Task: estimate the ML-DFT-HSE06 result for Rb$_{\mathrm{Mn}}$ in rubidium manganese aluminum telluride RbMn$_2$AlTe$_4$ [#121] (remark: further charges may be stable).
Answer: (1+/0) level's depth below the conduction band minimum 2.10 eV